Estimated by a model fitted to DFT

formula & symmetry & case & method & result \\
\hline
rutile titanium dioxide & - & defect pair of the Ti vacancy and a Cr interstitial defect & ML-estimated HSE06 & E$_{bind}$ (isolated defects minus complex) for V$_{\mathrm{Ti}}$′′′′ + Cr$_{\mathrm{i}}^{•••}$ → (V$_{\mathrm{Ti}}$-Cr$_{\mathrm{i}}$)′ 2.08 eV \\
germanium & - & defect pair of substitutional Si and substitutional Te & estimated HSE06 & E$_{bind}$ (isolated defects minus complex) for Si$_{\mathrm{Ge}}^{×}$ + Te$_{\mathrm{Ge}}^{••}$ → (Si$_{\mathrm{Ge}}$-Te$_{\mathrm{Ge}}$)$^{••}$ -0.08 eV \\
monoclinic ZrO2 & P21/c & Nb on Zr's site next to Nb on Zr's site & ML-estimated HSE06 & E$_{bind}$ (isolated defects minus complex) for Nb$_{\mathrm{Zr}}^{×}$ + Nb$_{\mathrm{Zr}}^{×}$ → (Nb$_{\mathrm{Zr}}$-Nb$_{\mathrm{Zr}}$)$^{×}$ 0.12 eV \\
sinoite (disilicon dinitride oxide) & - & defect pair of a substitutional In impurity at the Si site and a substitutional P impurity at the Si site & estimated HSE06 & E$_{bind}$ (isolated defects minus complex) for neutral pair from neutral constituents 5.56 eV \\
bixbyite In2O3 & Ia-3 & Ag on In's site next to Hf on In's site & ML-estimated HSE06 & E$_{bind}$ (isolated defects minus complex) for Ag$_{\mathrm{In}}^{•}$ + Hf$_{\mathrm{In}}^{•}$ → (Ag$_{\mathrm{In}}$-Hf$_{\mathrm{In}}$)$^{••}$ -0.16 eV \\
silicon & - & defect pair of a lattice vacancy and a K interstitial defect & ML-HSE06 & E$_{bind}$ (isolated defects minus complex) for neutral pair from neutral constituents 1.65 eV \\
zinc-blende SiGe & F-43m & O on Si's site next to interstitial Fe, an ordered alloy & estimated HSE06 & E$_{bind}$ (isolated defects minus complex) for O$_{\mathrm{Si}}^{×}$ + Fe$_{\mathrm{i}}^{×}$ → (O$_{\mathrm{Si}}$-Fe$_{\mathrm{i}}$)$^{×}$ 0.98 eV \\
hexagonal lanthana & - & defect pair of a substitutional Lu impurity at the La site and a C interstitial defect & ML-HSE06 & E$_{bind}$ (isolated defects minus complex) for Fermi level in the middle of the gap 0.64 eV \\